Estimates from a network trained on simulations for real and hypothetical materials:

## C12H11BrO4S [P-1, no. 2]
ML-r2SCAN+rVV10 results
hole eff. mass: 7.5 m_e

## PrBr2Cl [P21/m, no. 11]
ML-r2SCAN+rVV10 results
hole eff. mass: 1.67 m_e

## NaCrGe2O6 [C2/c, no. 15]
ML-r2SCAN+U results
hole eff. mass: 7.8 m_e

## C10H9Cl2N3O5 [P-1]
ML-r2SCAN+rVV10 results
hole eff. mass: 8.8 m_e

## C22H24O8 [P-1, no. 2]
an ML model of a calculation of effective masses (r2SCAN on HSE06's structure, without spin-orbit coupling) results
avg. mh*: 8.1 m_e

## Cu4HgBeSn2S8 [P-42m]
ML-HSE06 with spin-orbit coupling where it matters, averaged at 300 K, over all directions results
average hole effective mass (HSE06): 0.83 m_e

## Ba3InRhO6 [C2]
ML-DFT (r2SCAN) results
hole eff. mass: 5.9 m_e

## MgCa2BeO4 [I-42m, no. 121]
ML-DFT (r2SCAN) results
hole eff. mass: 2.05 m_e